compound & space group & method & cell volume per atom [Å³ per atom] \\
\hline
PtCaC & Imma & ML-DFT-r2SCAN & 17 \\
Si2Se3O & C2 & ML-r2SCAN+rVV10 & 23 \\
FeIn$_{4}$Ni & P4/mmm & ML-DFT-r2SCAN & 20 \\
CaRuPtGe & R3m & ML-DFT-r2SCAN & 19 \\
Ga$_{4}$MgAs & F-43m & ML-DFT-r2SCAN & 20 \\
Sc$_{2}$Cd$_{2}$Te$_{5}$ & P-1 & ML-r2SCAN+rVV10 & 31 \\
ErRu2Ge2 & I4/mmm & ML-DFT-r2SCAN & 18 \\
Rb2NpPuS4 & P2/m & ML-r2SCAN+rVV10 & 29 \\
Tl3ScBr6 & P21/c & ML-r2SCAN+U+rVV10 & 33 \\
Sn$_{2}$Ni$_{9}$Sc & P4/mmm & ML-DFT-r2SCAN & 12 \\
MoSnScO$_{6}$ & P4$_{2}$nm & ML-r2SCAN+U & 12 \\
Ba2MgAu3Zn4 & P-4m2 & ML-DFT-r2SCAN & 23 \\